crystal	space group	case	functional	remark	result
amorphous gallium-germanium-antimony-tellurium (11 at.% Ga, 4 at.% Ge, 6 at.% Sb and 79 at.% Te)	-	-	an ML model of a learned potential	-	density (d) 5.62 g/cc
CsCaGaO3	Cmcm, orthorhombic	-	ML-r2SCAN	-	electron effective mass 0.40 m₀
HfZrMn2	Fm-3m, cubic	(110) face	ML-r2SCAN	-	WF 4.07 eV
Cs2SeF6	Fm-3m, cubic	-	ML-r²SCAN and r²SCAN+rVV10	-	ε(0) 5.93
Sc10Sn3Se3	P-62m, hexagonal	-	ML-r2SCAN	-	estimated electronic band gap 0.00 eV
MnIn2SeS3	P1, triclinic	-	ML-r²SCAN+rVV10	-	heat of formation -0.82 eV atom⁻¹
interface of CdSTe (6.25% Te) with Zn0.4375Cd0.5625S0.6875Te0.3125, pseudomorphic on InP(001)	-	-	ML-HSE06 + SOC	this method failed a lab check	valence band discontinuity ΔEv (positive if higher in CdS0.9375Te0.0625) -0.59 eV
amorphous Hf24.7Zr12.2O41.6N21.5	-	-	ML-r²SCAN with HSE06's shift	a learned potential made the glass; this method failed a lab check	estimated band gap energy by the Tauc method 3.41 eV
HfNbTi4	Immm	(110) surface	ML-r²SCAN+rVV10	-	WF 4.02 eV
KHg2AlS4	I222	(100) surface	ML-r2SCAN	-	ionization potential 6.31 eV
SrCa2F6	P-31m, trigonal	-	ML-r2SCAN	-	electron effective mass 0.58 m₀
amorphous Hf-Al-Ti-Zr-O (cation ratio Hf:Al:Ti:Zr = 42:32:13:13)	-	-	ML-r²SCAN with HSE06's shift	a learned potential made the glass; this method failed a lab check	estimated band gap energy by the Tauc method 4.37 eV